Estimates for ideal, clean interfaces

formula  functional  remark  result
Pa-3 MgSe2(100) on Pm-3m RbCaF3(100)  ML-r2SCAN+rVV10  -  ideal work of separation (W_sep) 0.57 J m⁻²
rhombohedral HgIn(011̄2)/tetragonal TiAl(101)  ML-r2SCAN+rVV10  -  ideal work of separation (W_sep) 2.07 J m⁻²
hexagonal Mg(101̄0)/enargite-type Cu₃PSe₄(110)  ML-r2SCAN+rVV10  this method failed a lab check: work of separation  ideal work of separation (W_sep) 1.15 J m⁻²
hexagonal Re(101̄0)/orthorhombic PtGe(011)  ML-r2SCAN+rVV10  -  ideal work of separation (W_sep) 3.15 J m⁻²
AlB2-type ThNi₂(0001)/cubic LaMg₂(110)  ML-r2SCAN+rVV10  -  ideal work of separation (W_sep) 3.26 J m⁻²
Pm-3m LaPb3(100) on R-3m GaGeTe(0001)  ML-r2SCAN+rVV10  this method failed a lab check: work of separation  ideal work of separation (W_sep) 0.6 J m⁻²
cubic K₂SnCl₆(100)/monoclinic TiS₃(001)  ML-r2SCAN+rVV10  -  ideal work of separation (W_sep) 0.14 J m⁻²
hexagonal SrAgP(101̄4)/CdSb-type ZnAs(001)  ML-r2SCAN+rVV10  -  ideal work of separation (W_sep) 0.8 J m⁻²
P21/m ZrTe3(001) on Pm-3m BaMoO3(100)  ML-r2SCAN+rVV10  -  ideal work of separation (W_sep) 1.12 J m⁻²
Pm-3n Mo3Ga(100) on Pm-3m YZn(110)  ML-r2SCAN+rVV10  -  ideal work of separation (W_sep) 3.3 J m⁻²
orthorhombic IrGe(001)/ferroelectric orthorhombic ZrO₂(100)  ML-r2SCAN+rVV10  this method failed a lab check: work of separation  ideal work of separation (W_sep) 1.09 J m⁻²
L10 NbIr(101)/fcc Al(111)  ML-r2SCAN+rVV10  -  ideal work of separation (W_sep) 4.29 J m⁻²
orthorhombic PdGe(011)/rhombohedral CrI₃(0001)  ML-r2SCAN+rVV10  this method failed a lab check: work of separation  ideal work of separation (W_sep) 0.43 J m⁻²
Ti(0001) on BaSO4(100) (baryte structure)  ML-r2SCAN+rVV10  this method failed a lab check: a work of adhesion's change between two substrates  separation work 1.15 J m⁻²
P21/c Ba2TiO4(010) on Imma Zn2SnO4(101) [spinel (111)]  ML-r2SCAN+rVV10  -  ideal work of separation (W_sep) 1.69 J m⁻²
film of Cu(001) on NaF(110)  ML-r2SCAN+rVV10  this method failed a lab check: a work of adhesion's change between two substrates  separation work 0.57 J m⁻²